Estimates, from a fitted model

For each compound: ML-estimated lattice constant a [ångströms]; ML-estimated atomic volume [Å³]; ML-estimated thermal conductivity [W m⁻¹ K⁻¹]; ML-estimated Debye temperature [kelvin]
PdCF<sub>2</sub>O (P4<sub>2</sub>/m, #84) | 7.74 14.60 2.1 192
Sr0.94Fe3.8Ru0.2Sb12.08 (Im-3) | 9.50 22.8 1.7 287
GdOs3O2 (P6/mmm) | 4.909 13.90 14 317
Yb2VGa (Fm-3m) | 6.43 23.1 2.7 200
CuCrO3 (P63/mmc) | 4.960 9.62 4.6 509
CsCd<sub>4</sub>Pd<sub>2</sub> (P4<sub>2</sub>/mnm, #136) | 10.29 23.6 25 166
Li<sub>2</sub>SnGe<sub>3</sub>O<sub>9</sub> (P6<sub>3</sub>/m, #176) | 7.44 11.97 4.4 461
RbMg<sub>13</sub> (Fm-3c, #226) | 11.68 26.1 37 355
Zn<sub>2</sub>VO(AsO<sub>4</sub>)<sub>2</sub> (I4cm, #108) | 8.82 13.40 2.3 339
CsLi<sub>2</sub>Ge<sub>12</sub>B<sub>3</sub>O<sub>30</sub> (P6/mcc, #192) | 10.30 12.65 2.3 462
P<sub>10</sub>In<sub>7</sub>I (P-31m, #162) | 8.86 24.0 2.5 261
Si<sub>20</sub>Pd<sub>4</sub>Au<sub>3</sub> (Pm-3n, #223) | 6.34 17.15 14 359
Ba3Ti2O5F4 (I4/mmm) | 4.163 14.27 1.9 346
SrAg<sub>3.4</sub>Ge<sub>0.6</sub> (I4/mmm, #139) | 6.143 21.6 32 200
DyGa<sub>3</sub>Os (Pm-3m, #221) | 5.923 17.42 12 294
NbTl<sub>3</sub>S<sub>4</sub> (I-43m, #217) | 7.74 27.8 0.43 128
Rb<sub>1.78</sub>Ni<sub>0.97</sub>V<sub>0.22</sub>F<sub>6</sub> (Fd-3m, #227) | 9.38 16.05 1.2 221
BaPPt3 (I41md) | 5.773 19.44 11 187
Ta<sub>4</sub>MgNi (F-43m, #216) | 8.32 17.21 13 296
KN<sub>3</sub>(H<sub>2</sub>O) (P6<sub>3</sub>/mcm, #193) | 8.84 12.31 1.5 278
KF<sub>0.1</sub>H<sub>0.9</sub> (Fm-3m, #225) | 6.86 22.4 3.4 308
SmPd2Rh3 (P6/mmm) | 5.046 16.87 26 308
Pt<sub>5</sub>Sc (P6/mmm, #191) | 5.086 16.73 31 279
P<sub>3</sub>Pt<sub>0.75</sub>Ni<sub>0.25</sub> (Pm-3n, #223) | 7.46 16.09 12 451